Machine-learning estimates, not calculations

compound  theory  work of separation [J/m²]
Fd3̄m YRh₂(111)/Fm3̄m ScSe(100)  ML-estimated r²SCAN+rVV10  1.91